ML-r²SCAN+rVV10 gives CuCrAs2Se6 [#5] a distance to the next conduction band of its spin of 0.22 eV. ML-r2SCAN predicts that CsZn4(BS3)3 [#13] (calculated at 300 K) has a lattice thermal conductivity of 1.15 W/(m K). ML-r²SCAN+rVV10 gives Cs3Cu2Cl7 [#36] a predicted least direct gap slope with log volume of 2.42 eV. ML-r2SCAN gives Cu4PdAu3 [I4/mmm] a plasmonic quality −ε1/ε2 at 633 nm of 0.83. ML-r2SCAN predicts that La15Ni18Sb10As15Pd12 [Pccm] has a states at Fermi level of 0.447 per eV per atom. ML-r2SCAN gives SrBi2WO9 [I-42m] a highest polar longitudinal frequency of 843 cm-1. ML-r²SCAN with HSE06 band edges predicts that the point defect Sc_{Nb} in Ca2LaNbO6 [#7] (growth conditions giving the lowest defect formation energy) (remark: further charges may be stable) has a formation energy with Fermi level at valence band top (charge -1) of 3.35 eV. ML-r²SCAN+rVV10 predicts that Ca3SnO [#221] (calculated at 300 K) has a lattice thermal conductivity in 100 nm grains of 5.1 W/(m K). ML-r²SCAN+rVV10 with HSE06 band edges gives the InSe(0001) (P6_3/mmc)/Zn3P2(100) heterojunction, lattice match 2 a conduction offset (film less substrate) of -0.90 eV. ML-r2SCAN predicts that PaGe2 [#63] has a unscreened plasma energy of free electrons of 3.16 eV. ML-r²SCAN+rVV10 shifted to the HSE06 gap gives MoIrSe4 [Pmn21] a refractive index at long wavelengths of 3.82. ML-r2SCAN gives SrNiZnN [#129] a states at Fermi level of 0.412 per eV per atom.